Machine-learning estimates, not calculations

A nearest-neighbor pair of titanium substituting for gallium and aluminum at a gallium site in wurtzite GaN was studied in surrogate HSE06, where its binding energy (Fermi level at mid-gap) equals 0.01 eV.